Sn2NiS4 (space group C2/c) by ML-DFT (r2SCAN) => largest site-resolved magnetic moment 1.36 μB
RbB4CN3 (space group Cmcm), neutral nitrogen vacancy defect by ML-DFT (r2SCAN) => M_tot(with vacancy) − M_tot(pristine) 1.033 μB
Au2HfAl (space group Fm-3m) by ML-DFT (r2SCAN) => Debye temperature 161 K
amorphous 35.1Nb2O5–37.8SiO2–27WO3 (mol%) by ML-r²SCAN+rVV10 (remark: a learned potential made the glass) => average bond distance 1.847 Å
Co67Fe18B9Nb6 amorphous alloy by ML-DFT (r2SCAN) (remark: a learned potential made the glass) => average bond distance 2.509 Å
film of rutile-type RuO2(101) on hexagonal InN(0001)A by ML-r²SCAN+rVV10 => interface dipole 0.69 eV
Ca2IrZn (space group R3m) by ML-r²SCAN+rVV10 => imaginary dielectric function ε2 (interband only) at 1 eV 15.5
Ge0.875Sn0.125/Zn0.5Cd0.5S0.25Se0.75 on Si0.5Ge0.5(001) by ML-HSE06+SOC => estimated bandgap of Ge0.875Sn0.125 0.311 eV